| formula | symmetry | system | theory | remark | result |
|---|---|---|---|---|---|
| Nb-Au-Ga-Al compound NbAuGaAl | Pmmm | - | ML-DFT-r2SCAN | - | free-carrier plasma frequency 4.92 eV |
| amorphous Nb0.59Sn0.41O2.295 | - | - | ML-DFT-r2SCAN | a learned potential made the glass | static relative permittivity ε_r 18.2 |
| VSb2PO10 | P-1 | Ge in an interstitial position, growth conditions giving the lowest defect formation energy | ML-r2SCAN with HSE06 band edges | further charges may be stable | defect formation energy at mid-gap 0.85 eV |
| CuZn (110)/SnO2 (100) interface | - | - | ML-r2SCAN+rVV10 with HSE06 band edges | - | n-type Schottky barrier -0.40 eV |
| Ru(0001) on Ni2B(112) (CuAl2 structure) | - | - | ML-r2SCAN+rVV10 | this method failed a lab check | ideal work of separation 4.71 J m-2 |
| SrNa4Si3O9 | R32 | (11-20) surface plane | ML-r2SCAN+U | - | E_surf 0.83 J m-2 |
| bilayer V2CO2 | - | - | ML-r2SCAN+rVV10 | this method failed a lab check | W_sep 0.457 J m-2 |
| Bi2TeSe2 | R3m | antisite Te on the Bi sublattice | ML-r2SCAN+rVV10 with HSE06 band edges | further charges may be stable | trap level E_t − E_v (0/+1) 0.88 eV |
| TiPtO4 | Cmmm | - | ML-DFT-HSE06 | - | high-frequency dielectric constant ε_∞ 6.87 |
| Sr-Pt-Al compound Sr2Pt9Al16 | Immm | - | ML-DFT-r2SCAN | - | free-carrier plasma frequency 4.17 eV |
| gadolinium iridium boride (GdIr12B6) | Im-3m | - | ML-DFT-r2SCAN | - | formation energy from the elements -0.34 eV per atom |
| P63/mcm Hf5Al3N(10-10) on Pm-3m CsPbBr3(100) | - | - | ML-r2SCAN+rVV10 with HSE06 band edges | this method failed a lab check | n-type Schottky barrier 0.40 eV |
| gallium indium phosphide (Ga3InP4) | P-43m | - | ML-DFT-r2SCAN | - | mean linear CTE at room temperature 5.4 10⁻⁶/K |
| niobium carbide (Nb5C6) | Cmmm | Nb/C site exchange, charge: 0 | ML-DFT-r2SCAN | - | ΔE for site exchange of a nearby atom pair 9.24 eV |
| indium aluminum tin selenide (In2AlSnSe6) | C2/c | - | ML-HSEsol | - | estimated E_gap 0.08 eV |
| CsBe2SbF8 | P-3 | - | ML-DFT-HSE06 | - | estimated E_gap 6.13 eV |